Surrogate-model predictions

formula; space group; system; theory; remark; result
theta-Al₂O₃; -; Zn–N complex (Zn_Al–Nᵢ); ML-estimated DFT-HSE06; -; association energy for Zn_Al (q = -1) + Nᵢ (q = +1) ⇌ (Zn_Al-Nᵢ) (q = 0) (positive means attraction) 0.96 eV
GaN; -; C–N complex (C_N–Nᵢ); ML-estimated DFT-HSE06; -; association energy for neutral pair from neutral constituents (positive means attraction) 2.59 eV
monoclinic HfO₂; #14; Cd–O complex (Cd_Hf–Oᵢ); ML-DFT-HSE06; -; association energy for Cd_Hf (q = -1) + Oᵢ (q = 0) ⇌ (Cd_Hf-Oᵢ) (q = -1) (positive means attraction) 0.88 eV
β-Ga₂O₃; -; K–Mo complex (K_Ga–Mo_Ga); ML-estimated DFT-HSE06; shallow levels aren't counted; (3+/2+) defect level below the bottom of the conduction band 3.66 eV
4H-SiC; -; Al–N complex (Al_Si–Nᵢ); ML-DFT-HSE06; -; association energy for neutral pair from neutral constituents (positive means attraction) 1.83 eV
monoclinic ZrO₂; -; Sc–Cr complex (Sc_Zr–Crᵢ); ML-DFT-HSE06; -; association energy for Sc_Zr (q = -1) + Crᵢ (q = -1) ⇌ (Sc_Zr-Crᵢ) (q = -2) (positive means attraction) 0.02 eV
HfZrO4; Pc; Ca on Zr's site next to La on Hf's site, an ordered alloy; surrogate DFT-HSE06; shallow levels aren't counted; (-/3-) defect level above the top of the valence band 1.47 eV
Si₂N₂O; #36; Ca–Y complex (Ca_Si–Y_Si); ML-DFT-HSE06; -; association energy for Ca_Si (q = -1) + Y_Si (q = -1) ⇌ (Ca_Si-Y_Si) (q = -2) (positive means attraction) 0.05 eV